Here, Sr2ClF3 has an ML-estimated static relative permittivity of 11.3. Here, BeAlTeO4(OH) has an ML-estimated static relative permittivity of 9.5. Here, In0.5Al0.5SbSe3 has an ML-estimated static relative permittivity of 16.0. Here, LiMo2Ca3AsO12 has an ML-estimated static relative permittivity of 11.8. Here, Ca2CuSi2O7 has an ML-estimated static relative permittivity of 10.4. Here, triclinic MnPt2O4 [P-1, no. 2] has an ML-estimated static relative permittivity of 13.2. Here, KDyNb2Li4O9 has an ML-estimated static relative permittivity of 16.0.